Surrogate-model predictions

P63/mmc PtSn(10-11) on Fm-3m LaSe(100) was studied in ML-r2SCAN+rVV10, where its work of separation W_sep equals 2.06 J/m^2.

a film of Sb(0001) on MgTiO₃(0001) was studied in ML-r2SCAN+rVV10 (remark: this method failed a lab check: work of separation), where its work of separation W_sep equals 0.36 J/m^2.

Pm-3m Ti3InN(110) on Ama2 Sr2GeSe4(010) was studied in ML-r2SCAN+rVV10 (remark: this method failed a lab check: work of separation), where its work of separation W_sep equals 2.3 J/m^2.

Within ML-r2SCAN+rVV10, a film of Pa(101) on Ni₃Sn₄(001) is found to have a work of separation W_sep of 3.28 J/m^2.

a film of LaPt₂(110) on YF₃(010) was studied in ML-r2SCAN+rVV10 (remark: this method failed a lab check: work of separation), where its work of separation W_sep equals 0.94 J/m^2.

a film of NbO(100) on PtSb(101̄0) was studied in ML-r2SCAN+rVV10, where its work of separation W_sep equals 2.13 J/m^2.

Within ML-r2SCAN+rVV10, FeB-structured HfSi(111) with a Li(110) overlayer (remark: this method has passed no lab check, and failed one on pairs that react) is found to have a work of separation W_sep of 1.85 J/m^2.

Fm-3m LaMg3(110) on Fm-3m HfN(100) was studied in ML-r2SCAN+rVV10, where its work of separation W_sep equals 1.79 J/m^2.

P21/c Ba3As14(010) on Pm-3m KMgF3(110) was studied in ML-r2SCAN+rVV10, where its work of separation W_sep equals 0.45 J/m^2.

Within ML-r2SCAN+rVV10, a film of PdHg(110) on FeGa₃(111) (remark: this method failed a lab check: work of separation) is found to have a work of separation W_sep of 2.23 J/m^2.

Within ML-r2SCAN+rVV10, Fm-3m Ag(111) on I41md NbAs(101) is found to have a work of separation W_sep of 1.88 J/m^2.

a film of Si₂N₂O(100) on rhombohedral LaAlO₃(101̄1) was studied in ML-r2SCAN+rVV10, where its work of separation W_sep equals 3.68 J/m^2.

Within ML-r2SCAN+rVV10, a film of Au(110) on Sr₂Nb₂O₇(010) (remark: this method failed a lab check: work of separation) is found to have a work of separation W_sep of 0.69 J/m^2.

Within ML-r2SCAN+rVV10, a film of ScB₂(101̄1) on LuPd(100) is found to have a work of separation W_sep of 2.63 J/m^2.

Within ML-r2SCAN+rVV10, I4/mmm TaNi2(112) on F-43m InSb(110) (remark: this method failed a lab check: work of separation) is found to have a work of separation W_sep of 2.18 J/m^2.

a film of CaF₂(111) on YI₃(0001) was studied in ML-r2SCAN+rVV10, where its work of separation W_sep equals 0.21 J/m^2.

Within ML-r2SCAN+rVV10, V(110) on Ta3N5(011) (pseudobrookite structure) (remark: this method failed its lab check) is found to have a work of separation W_sep of 3.61 J/m^2.

Within ML-r2SCAN+rVV10, a film of PdTe₂(0001) on Y₂Si₂O₇(010) (remark: this method failed a lab check: work of separation) is found to have a work of separation W_sep of 0.52 J/m^2.

a film of Ta(100) on PtSn(101̄0) was studied in ML-r2SCAN+rVV10, where its work of separation W_sep equals 3.44 J/m^2.

P63/mmc Pt2B(0001) on Pnna GeAsSe(001) was studied in ML-r2SCAN+rVV10 (remark: this method failed a lab check: work of separation), where its work of separation W_sep equals 1.19 J/m^2.

Within ML-r2SCAN+rVV10, a film of NbIr₃(111) on Co₂Si(001) is found to have a work of separation W_sep of 4.73 J/m^2.

a film of V₃B₂(110) on AuZn(100) was studied in ML-r2SCAN+rVV10, where its work of separation W_sep equals 3.88 J/m^2.

a film of Fe(110) on TaB₂(101̄1) was studied in ML-r2SCAN+rVV10, where its work of separation W_sep equals 3.95 J/m^2.

a film of Sr₃Ti₂O₇(001) on ZrSe₂(0001) was studied in ML-r2SCAN+rVV10, where its work of separation W_sep equals 0.45 J/m^2.

Within ML-r2SCAN+rVV10, Fm-3m Ag(100) on F-43m AlSb(110) (remark: this method failed a lab check: work of separation) is found to have a work of separation W_sep of 1.22 J/m^2.

Within ML-r2SCAN+rVV10, a film of LiGa(100) on CaBr₂(010) (remark: this method failed a lab check: work of separation) is found to have a work of separation W_sep of 0.37 J/m^2.

Within ML-r2SCAN+rVV10, a film of TiSi₂(010) (Cmcm) on SrHfO₃(010) (remark: this method failed a lab check: work of separation) is found to have a work of separation W_sep of 1.65 J/m^2.

P63/mcm Zr5Si3(10-10) on P-43m Cu3NbSe4(110) was studied in ML-r2SCAN+rVV10 (remark: this method failed a lab check: work of separation), where its work of separation W_sep equals 2.26 J/m^2.

Within ML-r2SCAN+rVV10, a film of TaSi₂(101̄0) on V₃Si(100) is found to have a work of separation W_sep of 4.9 J/m^2.

anti-anatase-structured Mo₂N(100) with a Co(0001) overlayer was studied in ML-r2SCAN+rVV10 (remark: this method has passed no lab check, and failed one on pairs that react), where its work of separation W_sep equals 3.74 J/m^2.

Within ML-r2SCAN+rVV10, Pnma SrHfO3(010) on Fd-3m ZnAl2O4(100) is found to have a work of separation W_sep of 2.49 J/m^2.

Within ML-r2SCAN+rVV10, Pm-3m LiTl(100) on Fm-3m Co(100) is found to have a work of separation W_sep of 2.4 J/m^2.